CuAu(101) in contact with orthorhombic perovskite-structured LaInO3(100) | ML-r2SCAN+rVV10 with HSE06 band edges | electron Schottky barrier 1.82 eV
TiN(001) in contact with baryte-structured BaSO4(001) | ML-r2SCAN+rVV10 with HSE06 band edges | electron Schottky barrier 2.44 eV
Be(0001) in contact with zinc blende-structured BAs(110) | ML-r2SCAN+rVV10 with HSE06 band edges | electron Schottky barrier 1.42 eV
Fe(110) on TiO2-ended BaTiO3(001) (cubic perovskite structure) | ML-r2SCAN+rVV10 with HSE06 band edges | electron Schottky barrier 0.04 eV
Ag(001) in contact with Mg-terminated cubic perovskite-structured KMgF3(001) | ML-r2SCAN+rVV10 with HSE06 band edges | electron Schottky barrier 4.44 eV
Zr(0001) in contact with TiO2(001) (anatase type) | ML-r2SCAN+rVV10 with HSE06 band edges | electron Schottky barrier 0.02 eV
TiAl(101) in contact with K-terminated cubic perovskite-structured KMgF3(001) | ML-r2SCAN+rVV10 with HSE06 band edges | electron Schottky barrier 3.34 eV
Pd(111) in contact with rock salt-structured MgO(110) | ML-r2SCAN+rVV10 with HSE06 band edges | electron Schottky barrier 3.62 eV
Cr(110) in contact with rutile-structured MgF2(100) | ML-r2SCAN+rVV10 with HSE06 band edges | electron Schottky barrier 2.75 eV
CuAu(101) in contact with Si3N4(10−10) (α-silicon nitride type) | ML-r2SCAN+rVV10 with HSE06 band edges | electron Schottky barrier 4.34 eV
Fe(110) in contact with thortveitite-structured Sc2Si2O7(110) | ML-r2SCAN+rVV10 with HSE06 band edges | electron Schottky barrier 1.82 eV
Co(0001) in contact with rutile-structured ZnF2(110) | ML-r2SCAN+rVV10 with HSE06 band edges | electron Schottky barrier 1.70 eV
TiN(001) in contact with bixbyite-structured Sc2O3(110) | ML-r2SCAN+rVV10 with HSE06 band edges | electron Schottky barrier 1.50 eV
CuAu(101) in contact with baryte-structured BaSO4(001) | ML-r2SCAN+rVV10 with HSE06 band edges | electron Schottky barrier 4.48 eV
Sn(100) in contact with orthorhombic perovskite-structured NaTaO3(001) | ML-r2SCAN+rVV10 with HSE06 band edges | electron Schottky barrier 0.07 eV
Na(110) on Al2O3(0001) (corundum structure) | ML-r2SCAN+rVV10 with HSE06 band edges | electron Schottky barrier 3.02 eV
Pb(111) on ZnAl2O4(001) (spinel structure) | ML-r2SCAN+rVV10 with HSE06 band edges | electron Schottky barrier 2.32 eV
Rh(001) on MgF2(100) (rutile structure) | ML-r2SCAN+rVV10 with HSE06 band edges | electron Schottky barrier 3.22 eV
Cu(001) in contact with thortveitite-structured Y2Si2O7(110) | ML-r2SCAN+rVV10 with HSE06 band edges | electron Schottky barrier 2.38 eV
Zn(0001) in contact with rock salt-structured MgO(110) | ML-r2SCAN+rVV10 with HSE06 band edges | electron Schottky barrier 2.81 eV
TiN(001) in contact with thortveitite-structured Y2Si2O7(110) | ML-r2SCAN+rVV10 with HSE06 band edges | electron Schottky barrier 1.72 eV
Ni(111) in contact with Ga2O3(100) (β-gallia type) | ML-r2SCAN+rVV10 with HSE06 band edges | electron Schottky barrier 0.59 eV
Fe(110) in contact with SiC(110) (zinc blende type) | ML-r2SCAN+rVV10 with HSE06 band edges | electron Schottky barrier 0.49 eV
W(110) on LaAlO3(10−14) (rhombohedral perovskite structure) | ML-r2SCAN+rVV10 with HSE06 band edges | electron Schottky barrier 1.35 eV
Na(110) in contact with B-type pentoxide-structured Ta2O5(111) | ML-r2SCAN+rVV10 with HSE06 band edges | electron Schottky barrier 0.37 eV
Bi(0001) in contact with SiO2(100) (rutile type) | ML-r2SCAN+rVV10 with HSE06 band edges | electron Schottky barrier 2.01 eV
In(101) in contact with Sn-terminated orthorhombic perovskite-structured CaSnO3(010) | ML-r2SCAN+rVV10 with HSE06 band edges | electron Schottky barrier 1.01 eV
Sb(0001) on YAlO3(100) (orthorhombic perovskite structure) | ML-r2SCAN+rVV10 with HSE06 band edges | electron Schottky barrier 3.80 eV
La(111) in contact with Si3N4(0001) (α-silicon nitride type) | ML-r2SCAN+rVV10 with HSE06 band edges | electron Schottky barrier 3.45 eV
Pd(001) in contact with wolframite-structured MgWO4(−111) | ML-r2SCAN+rVV10 with HSE06 band edges | electron Schottky barrier 1.28 eV
Bi(0001) in contact with SiO2(101) (α-cristobalite type) | ML-r2SCAN+rVV10 with HSE06 band edges | electron Schottky barrier 3.53 eV
Tl(0001) on BaSO4(001) (baryte structure) | ML-r2SCAN+rVV10 with HSE06 band edges | electron Schottky barrier 3.57 eV